Machine-learning estimates, not calculations

Task: estimate the estimated HSE06 result for the Sc-As pair (Sc_Si–As_Si) in β-Si3N4 (P63/m).
Answer: binding energy (positive if they attract) (As_Si(-3) + Sc_Si(-1) → As_Si–Sc_Si(-4)) -1.06 eV

Task: estimate the ML-predicted HSE06 result for N on Si's site next to interstitial vanadium (V, which isn't a vacancy) in diamond cubic Si (Fd-3m).
Answer: binding energy (positive if they attract) (N_Si(-1) + vanadium_i(+1) → N_Si–vanadium_i(0)) 2.27 eV

Q: What does ML-predicted r²SCAN give for Fe hopping between interstitial positions in MgO (q = +3)?
A: The migration barrier is 0.81 eV.

Task: estimate the estimated HSE06 result for C on O's site next to interstitial N in α-Al2O3 (R-3c) (remark: shallow levels aren't counted).
Answer: transition level above valence band (+5/+3) 1.05 eV

Task: estimate the ML-predicted HSE06 result for the Cu-Co pair (Cu_i–Co_i) in monoclinic HfO2 (P21/c) (remark: shallow levels aren't counted).
Answer: transition level below conduction band (-1/-2) 0.43 eV

Task: estimate the ML-estimated HSE06 result for the F-Cl pair (F_O–Cl_O) in C-type Y2O3.
Answer: binding energy (positive if they attract) (Cl_O(0) + F_O(0) → Cl_O–F_O(0)) 0.62 eV

Task: estimate the ML-r²SCAN result for C-vacancy-assisted migration of C-site Bi in cubic SiC (F-43m) (3C, q = +2).
Answer: migration barrier 6.91 eV

Task: estimate the ML-estimated HSE06 result for N on O's site next to N on O's site in alpha-SnO (P4/nmm).
Answer: binding energy (positive if they attract) (between neutral defects) 0.56 eV

Q: What does ML-HSE06 give for the Co-Sn pair (Co_i–Sn_Zn) in zinc-blende ZnS (F-43m)?
A: The binding energy (positive if they attract) (Sn_Zn(0) + Co_i(-1) → Sn_Zn–Co_i(-1)) is 1.14 eV.

Q: What does surrogate HSE06 give for the Sc-Fe pair (Sc_Zr–Fe_Zr) in monoclinic ZrHfO4 (Pc) (ordered alloy structure)?
A: The binding energy (positive if they attract) (Fe_Zr(-3) + Sc_Zr(-1) → Fe_Zr–Sc_Zr(-4)) is -0.35 eV.

Q: What does surrogate HSE06 give for the Si-Cu pair (Si_O–Cu_Zn) in ZnO?
A: The binding energy (positive if they attract) (Cu_Zn(0) + Si_O(+1) → Cu_Zn–Si_O(+1)) is 1.33 eV.

Task: estimate the ML-predicted r²SCAN result for Zr-vacancy-assisted migration of Zr-site B in monoclinic ZrO2 (P21/c) (monoclinic, q = -5).
Answer: migration barrier 2.33 eV